# Approximate values from a learned model

When Si0.38Hf0.33W0.17Sn0.12O2.17 glass is calculated with ML-r2SCAN+rVV10 (remark: a learned potential made the glass), the formation energy is -2.85 eV per atom.
When amorphous Ga27As13Te60 is calculated with ML-r2SCAN+rVV10 (remark: a learned potential made the glass), the formation energy is -0.15 eV per atom.
We ran ML-r2SCAN+rVV10 on amorphous Y49Hf41Si10 oxynitride with 76% N (remark: a learned potential made the glass) and found that its formation energy is -2.15 eV per atom.
When amorphous Fe41B18Co32Cr9 is calculated with ML-r2SCAN meta-GGA (remark: a learned potential made the glass), the formation energy is 0.07 eV per atom.
We ran ML-r2SCAN meta-GGA on glassy Co0.67Al0.17Ta0.16 (remark: a learned potential made the glass) and found that its formation energy is -0.05 eV per atom.
We ran ML-r2SCAN+rVV10 on silicon niobium calcium oxynitride glass (Nb/(Si+Nb+Ca) = 0.18, Ca/(Si+Nb+Ca) = 0.07, N/(N+O) = 0.45) (remark: a learned potential made the glass) and found that its formation energy is -2.06 eV per atom.
When amorphous Si79Hf17B4 oxynitride with 70% N is calculated with ML-r2SCAN+rVV10 (remark: a learned potential made the glass), the formation energy is -1.67 eV per atom.
When boron silicon oxynitride glass (Si/(B+Si) = 0.43, N/(N+O) = 0.33) is calculated with ML-r2SCAN+rVV10 (remark: a learned potential made the glass), the formation energy is -2.07 eV per atom.
When Sn0.5Si0.29Al0.17Ga0.04O1.9 glass is calculated with ML-r2SCAN+rVV10 (remark: a learned potential made the glass), the formation energy is -2.28 eV per atom.
We ran ML-r2SCAN+rVV10 on Se0.38Bi0.32Ge0.3 glass (remark: a learned potential made the glass) and found that its formation energy is -0.12 eV per atom.
When Al0.49La0.4Ca0.11O1.45 glass is calculated with ML-r2SCAN+rVV10 (remark: a learned potential made the glass), the formation energy is -3.46 eV per atom.
When Ti0.54Si0.26Zr0.2O2 glass is calculated with ML-r2SCAN+rVV10 (remark: a learned potential made the glass), the formation energy is -3.26 eV per atom.
When glassy Co0.53B0.3Fe0.12La0.05 is calculated with ML-r2SCAN meta-GGA (remark: a learned potential made the glass), the formation energy is -0.04 eV per atom.
When Te0.51La0.32Ga0.17 glass is calculated with ML-r2SCAN+rVV10 (remark: a learned potential made the glass), the formation energy is -1.08 eV per atom.
When Ge0.43Se0.31As0.26 glass is calculated with ML-r2SCAN+rVV10 (remark: a learned potential made the glass), the formation energy is -0.02 eV per atom.
We ran ML-r2SCAN+rVV10 on Si0.49B0.26P0.25O2 glass (remark: a learned potential made the glass) and found that its formation energy is -2.66 eV per atom.
We ran ML-r2SCAN+rVV10 on Al0.9La0.1Ox glass (remark: a learned potential made the glass) and found that its formation energy is -3.30 eV per atom.
When Pb0.42Ba0.36Sn0.22O1.22 glass is calculated with ML-r2SCAN+rVV10 (remark: a learned potential made the glass), the formation energy is -1.97 eV per atom.
We ran ML-r2SCAN+rVV10 on Te0.47W0.28Pb0.25O2.03 glass (remark: a learned potential made the glass) and found that its formation energy is -1.60 eV per atom.
We ran ML-r2SCAN+rVV10 on Te0.44In0.38Ge0.1Sb0.08 glass (remark: a learned potential made the glass) and found that its formation energy is -0.16 eV per atom.
When amorphous Ge57Sb18Te25 is calculated with ML-r2SCAN+rVV10 (remark: a learned potential made the glass), the formation energy is 0.12 eV per atom.
We ran ML-r2SCAN meta-GGA on glassy Fe0.56Ti0.3B0.14 (remark: a learned potential made the glass) and found that its formation energy is -0.06 eV per atom.
When silicon-carbon-hydrogen glass (31 at.% Si, 62 at.% C and 7 at.% H, ρ = 1.979 g/cm³) is calculated with ML-r2SCAN+rVV10 (remark: a learned potential made the glass), the formation energy is 0.49 eV per atom.
We ran ML-r2SCAN meta-GGA on glassy La0.58Ti0.24Cu0.18 (remark: a learned potential made the glass) and found that its formation energy is 0.12 eV per atom.